Machine-learning estimates, not calculations

ZnTe, diffusion of interstitial Ti, q=0 by ML-predicted hybrid DFT (HSE06) -> migration barrier 1.19 eV
MoS2 (P63/mmc), vanadium migration by the interstitial mechanism, bulk 2H, charge 0 by estimated DFT (r2SCAN) -> migration barrier 1.34 eV
SiC (F-43m), N migration by the vacancy mechanism, 3C, on Si's site, paired with a vacancy of Si, charge -1 by estimated DFT (r2SCAN) -> migration barrier 5.83 eV
wurtzite BeO (P63mc), diffusion of Be-site Ta via Be vacancies, q=+1 by surrogate DFT (r2SCAN) -> migration barrier 2.75 eV
anatase TiO2 (I41/amd), diffusion of Ti-site Fe via Ti vacancies, q=0 by ML-estimated hybrid DFT (HSE06) -> migration barrier 2.42 eV
orthorhombic NiSi (Pnma), diffusion of Si-site Hf via Si vacancies by ML-DFT (r2SCAN) -> migration barrier 1.94 eV
zircon-type ZrSiO4 (I41/amd), diffusion of interstitial Pd, q=0 by estimated DFT (r2SCAN) -> migration barrier 0.14 eV
orthorhombic Si2N2O (Cmc21), diffusion of interstitial vanadium, q=+1 by estimated hybrid DFT (HSE06) -> migration barrier 0.5 eV
polar orthorhombic HfO2 (Pca21), diffusion of O-site As via O vacancies, q=+1 by estimated DFT (r2SCAN) -> migration barrier 1.95 eV
tetragonal ZrO2 (P42/nmc), diffusion of O-site Cl via O vacancies, q=+3 by ML-hybrid DFT (HSE06) -> migration barrier 1.28 eV
GeO2 (P3121), Mo migration by the interstitial mechanism, α-quartz, charge +1 by ML-estimated DFT (r2SCAN) -> migration barrier 0.85 eV
C (Fd-3m), Mn migration by the vacancy mechanism, diamond-cubic, on C's site, paired with a vacancy of C, charge +1 by surrogate DFT (r2SCAN) -> migration barrier 8.12 eV
AlN (P63mc), Ta migration by the interstitial mechanism, wurtzite, charge 0 by estimated DFT (r2SCAN) -> migration barrier 1.56 eV
TaN (P-6m2), Ru migration by the vacancy mechanism, WC-type, on N's site, paired with a vacancy of N by ML-DFT (r2SCAN) -> migration barrier 4.88 eV
bixbyite Sc2O3 (Ia-3), diffusion of interstitial Te, q=0 by surrogate DFT (r2SCAN) -> migration barrier 1.25 eV
GaP, diffusion of interstitial Mn, q=0 by ML-predicted DFT (r2SCAN) -> migration barrier 0.53 eV
ZnO, diffusion of O-site As via O vacancies, q=+1 by surrogate DFT (r2SCAN) -> migration barrier 2.18 eV
MgO, diffusion of Mg-site P via Mg vacancies, q=-1 by estimated DFT (r2SCAN) -> migration barrier 2.64 eV
rhombohedral YOF (R-3m), diffusion of Y-site Ca via Y vacancies, q=-4 by ML-hybrid DFT (HSE06) -> migration barrier 2.84 eV
ordered zinc blende Si0.5Ge0.5 (F-43m), diffusion of interstitial I, q=-1 by surrogate hybrid DFT (HSE06) -> migration barrier 1.42 eV
GaSb, diffusion of Ga-site Sr via Ga vacancies, q=+2 by ML-hybrid DFT (HSE06) -> migration barrier 2.1 eV
ZnS (F-43m), F migration by the vacancy mechanism, zinc-blende, on S's site, paired with a vacancy of S, charge +1 by ML-hybrid DFT (HSE06) -> migration barrier 2.6 eV
rhombohedral LiTaO3 (R3c), diffusion of interstitial Be, q=+2 by surrogate DFT (r2SCAN) -> migration barrier 1.2 eV
tetragonal SrTiO3 (I4/mcm), diffusion of interstitial Sc, q=+3 by ML-predicted DFT (r2SCAN) -> migration barrier 1.45 eV